Machine-learning estimates, not calculations

ML-estimated HSE06 predicts that the niobium-silicon pair (NbGa–SiGa) in gallium arsenide GaAs (remark: shallow levels aren't counted) has a charge-state transition level (+/2+) referenced to the VBM of 0.4 eV. ML-predicted HSE06 predicts that the rhenium-tellurium pair (ReIn–TeAs) in CuAu-I ordered In0.5Ga0.5As (P-4m2, tetragonal) (ordered alloy) (remark: shallow levels aren't counted) has a charge-state transition level (+/2+) referenced to the VBM of 0.12 eV. ML-predicted HSE06 predicts that the cadmium-chromium pair (Cd_Hf–Cr_i) in baddeleyite-type HfO2 (remark: shallow levels aren't counted) has a charge-state transition level (3−/2−) referenced to the VBM of 5.37 eV. estimated HSE06 predicts that the lithium-vacancy pair (LiAl–VAl) in theta-Al2O3 (C2/m, monoclinic) (remark: shallow levels aren't counted) has a charge-state transition level (+/2+) referenced to the VBM of 0.06 eV. estimated HSE06 predicts that the nitrogen-silicon pair (NO–SiLa) in hexagonal La2O3 (P-3m1, trigonal) (remark: shallow levels aren't counted) has a charge-state transition level (2−/0) referenced to the VBM of 4.75 eV. surrogate HSE06 gives a vacancy of Ga next to interstitial Cl in wurtzite GaN (P63mc) (remark: shallow levels aren't counted) a charge-state transition level (−/0) referenced to the VBM of 1.45 eV. ML-predicted HSE06 gives the manganese-silicon pair (MnZr–SiZr) in monoclinic ordered Hf0.5Zr0.5O2 (Pc, monoclinic) (ordered alloy) (remark: shallow levels aren't counted) a charge-state transition level (2−/−) referenced to the VBM of 2.8 eV. ML-predicted HSE06 predicts that the boron-barium pair (BSi–BaSi) in α-quartz SiO2 (P3221, trigonal) (remark: shallow levels aren't counted) has a charge-state transition level (0/+) referenced to the VBM of 1.23 eV. ML-predicted HSE06 gives the aluminum-magnesium pair (AlSn–MgSn) in tetragonal rutile SnO2 (remark: shallow levels aren't counted) a charge-state transition level (2−/−) referenced to the VBM of 1.55 eV. ML-predicted HSE06 predicts that a vacancy of Si next to interstitial Co in diamond cubic Si (Fd-3m) (remark: shallow levels aren't counted) has a charge-state transition level (2−/−) referenced to the VBM of 1.11 eV. surrogate HSE06 gives Al on Zn's site next to Ba on In's site in InGaZnO4 (P2/m) (an ordered alloy) (remark: shallow levels aren't counted) a charge-state transition level (+/2+) referenced to the VBM of 0.19 eV. ML-predicted HSE06 predicts that B on Mg's site next to C on Mg's site in MgO (Fm-3m) (remark: shallow levels aren't counted) has a charge-state transition level (0/+) referenced to the VBM of 4.99 eV.